formula & symmetry & case & method & remark & result \\
\hline
Sn(100) on ZnWO4(010) (wolframite structure) & - & - & ML-r²SCAN+rVV10 with HSE06 band edges & - & electron barrier 0.6 eV \\
CuPt2Cr & #166 & - & ML-r2SCAN meta-GGA & - & predicted band gap 0.0 eV \\
hafnium orthosilicate & #88 & (001)-oriented surface & ML-BEEF-vdW, on RPBE's structures & - & adsorption energy of CO by BEEF-vdW -0.4 eV \\
amorphous 64SiO2–16.3P2O5–19.8TiO2 (mol%) & - & - & ML-r2SCAN meta-GGA & a learned potential made the glass & static dielectric constant 5.5 \\
In(101)/B-ended aluminium diboride-structured YB2(0001) stack & - & - & ML-r²SCAN+rVV10 & this method failed a lab check & work of separation 2.5 J/m² \\
Bi4Ta2O11 & P-1 & W on Ta's site & ML-r²SCAN with HSE06 band edges & further charges may be stable & transition level above valence band (0/-1) 3.4 eV \\
La12BiMg3Al5Se27 & P1 & - & ML-HSE06 hybrid DFT & - & predicted band gap 2.1 eV \\
WZr10Sb5 & #97 & (001)-oriented surface & ML-r2SCAN meta-GGA & - & work function 3.4 eV \\
Cd2AlAsS2 & Pmn21 & - & ML-r²SCAN+rVV10 & - & bulk modulus 65 GPa \\
K2UAs2O9 & Pmmn & - & ML-r2SCAN meta-GGA & - & predicted band gap 2.8 eV \\
Bi2BaO4 & #12 & (100)-oriented surface, from the bulk band edges & ML-HSE06 hybrid DFT & - & ionization potential 5.2 eV \\
Ca3SiAs4 & #62 & interstitial silicon & ML-r²SCAN+rVV10 with HSE06 band edges & further charges may be stable & transition level above valence band (+1/0) 0.6 eV \\
amorphous 87TiO2–7.3Nb2O5–5.6Ta2O5 (mol%) & - & - & ML-r²SCAN+rVV10 & a learned potential made the glass & Young's modulus 113 GPa \\
NaAg2Au3F12 & P-1 & - & ML-r2SCAN meta-GGA & without LO-TO splitting & highest zone-center phonon 590 cm-1 \\
Ga2Ag2TeS3 & #5 & neutral missing sulfur atom, S-rich & ML-r²SCAN+rVV10 & - & formation energy 2.3 eV \\
interface of In0.5625Al0.1875Ga0.25P with GaAsP (P content 56.25%) on a (001) GaAs substrate & - & - & ML-HSE06 + SOC & this method failed a lab check & hole barrier from the first layer into the second -0.4 eV \\